glassy As39Se16Te45 by ML-r2SCAN+rVV10 (remark: a learned potential made the glass) -> ρ 5.2 g/cm³
melt-quenched amorphous Co77Fe14Zr9 by ML-DFT (r2SCAN) (remark: a learned potential made the glass) -> ρ 8.4 g/cm³
glassy La2O3-SnO2-Al2O3-WO3 (32.4 mol% La2O3, 17.6 mol% WO3 and 14.7 mol% Al2O3, balance SnO2) by ML-r2SCAN+rVV10 (remark: a learned potential made the glass) -> ρ 6.0 g/cm³
amorphous Ti58Si30Hf12 oxide by ML-r2SCAN+rVV10 (remark: a learned potential made the glass) -> ρ 4.0 g/cm³
glassy La2O3/Nb2O5-doped HfO2 (11.4 mol% La2O3 and 8.4 mol% Nb2O5) by ML-r2SCAN+rVV10 (remark: a learned potential made the glass) -> ρ 8.1 g/cm³
amorphous Sn64Zn18In11Ga7 oxide by ML-r2SCAN+rVV10 (remark: a learned potential made the glass) -> ρ 6.4 g/cm³
glassy Bi2O3-Nb2O5-TeO2 (37.4 mol% TeO2 and 19.5 mol% Nb2O5, balance Bi2O3) by ML-r2SCAN+rVV10 (remark: a learned potential made the glass) -> ρ 6.9 g/cm³
amorphous Ge42Sn29Te19Se10 by ML-r2SCAN+rVV10 (remark: a learned potential made the glass) -> ρ 5.7 g/cm³